Estimates for ideal, clean interfaces

Pa-3 PdSb2(111) on P-6m2 WC(10-10) by ML-r2SCAN+rVV10 -> work of separation W_sep 2.41 J/m²
Pm(0001) on top of HoTl(100) by ML-r2SCAN+rVV10 -> work of separation W_sep 2.33 J/m²
CuZn(110) on Ga2O3(010) (β-gallia structure) by ML-r2SCAN+rVV10 (remark: this method failed a lab check: a work of adhesion's change between two substrates) -> work of separation W_sep 1.72 J/m²
WB(001) on top of V(110) by ML-r2SCAN+rVV10 -> work of separation W_sep 5.98 J/m²
NdMg2(111) on top of Hf2S(0001) by ML-r2SCAN+rVV10 -> work of separation W_sep 2.64 J/m²
R-3m Sb(0001) on Fm-3m HgPo(110) by ML-r2SCAN+rVV10 -> work of separation W_sep 0.51 J/m²
C2/m MnPS3(001) on P63/mmc MoSe2(0001) by ML-r2SCAN+rVV10 -> work of separation W_sep 0.31 J/m²
CrB(010) on top of Y2BiO2(103) by ML-r2SCAN+rVV10 -> work of separation W_sep 2.42 J/m²
Im-3m W(110) on C2/c MgGeO3(11-1) by ML-r2SCAN+rVV10 (remark: this method failed a lab check: work of separation) -> work of separation W_sep 2.01 J/m²
Cmcm Pd3S(111) on I4/mmm Sm2O2Te(103) by ML-r2SCAN+rVV10 (remark: this method failed a lab check: work of separation) -> work of separation W_sep 1.54 J/m²
AlGaAs2(100) [zincblende (110)] on top of MoO3(100) by ML-r2SCAN+rVV10 -> work of separation W_sep 1.23 J/m²
Pd(100) on top of Zr(10-11) by ML-r2SCAN+rVV10 -> work of separation W_sep 5.28 J/m²
K(110) on top of Si3Ge(112) [diamond structure (110)] by ML-r2SCAN+rVV10 (remark: this method failed a lab check: work of separation) -> work of separation W_sep 1.16 J/m²
Al(001) on BaO-ended BaTiO3(001) (cubic perovskite structure) by ML-r2SCAN+rVV10 (remark: this method failed a lab check: a work of adhesion's change between two substrates) -> work of separation W_sep 0.6 J/m²
Er(0001) on top of TiTc(110) by ML-r2SCAN+rVV10 -> work of separation W_sep 3.62 J/m²
Bi(01-12) on top of BaI2(100) by ML-r2SCAN+rVV10 (remark: this method failed a lab check: work of separation) -> work of separation W_sep 0.21 J/m²
Co2MnSn(100) on top of body-centered cubic W(110) by ML-r2SCAN+rVV10 -> work of separation W_sep 5.25 J/m²
Ti8Se3(001) on top of SrCN2(01-12) by ML-r2SCAN+rVV10 (remark: this method failed a lab check: work of separation) -> work of separation W_sep 1.08 J/m²
Ni(110) on top of PtTe2(0001) by ML-r2SCAN+rVV10 -> work of separation W_sep 2.36 J/m²
RuB2(110) on top of Ga2Te5(101) by ML-r2SCAN+rVV10 (remark: this method failed a lab check: work of separation) -> work of separation W_sep 1.28 J/m²
SiSe2(100) on top of YPO4(110) by ML-r2SCAN+rVV10 -> work of separation W_sep 0.26 J/m²
Pa(110) on top of PtAl(110) by ML-r2SCAN+rVV10 -> work of separation W_sep 4.27 J/m²
BeSiN2(100) on top of GeS(100) by ML-r2SCAN+rVV10 -> work of separation W_sep 1.25 J/m²
ScPt3(110) on top of TiIr3(110) by ML-r2SCAN+rVV10 -> work of separation W_sep 6.19 J/m²
Zn(0001) on top of Ru(10-10) by ML-r2SCAN+rVV10 -> work of separation W_sep 3.83 J/m²
IrO2(100) on top of CoGa(110) by ML-r2SCAN+rVV10 -> work of separation W_sep 2.72 J/m²
TiAl3(001) on top of cubic LaAlO3(100) by ML-r2SCAN+rVV10 (remark: this method failed a lab check: work of separation) -> work of separation W_sep 2.19 J/m²
CaTi2O4(010) on top of NaF(100) by ML-r2SCAN+rVV10 (remark: this method failed a lab check: work of separation) -> work of separation W_sep 0.95 J/m²
FeSi(100) on top of ZrS2(0001) by ML-r2SCAN+rVV10 -> work of separation W_sep 1.09 J/m²
TiTc(110) on top of TiAl(101) by ML-r2SCAN+rVV10 -> work of separation W_sep 4.6 J/m²
MgNb2O6(100) on top of Ag2SO4(001) by ML-r2SCAN+rVV10 -> work of separation W_sep 1.02 J/m²
P63mc AlN(11-20) on Pmc21 ScAlN2(010) [wurtzite (10-10)] by ML-r2SCAN+rVV10 -> work of separation W_sep 1.75 J/m²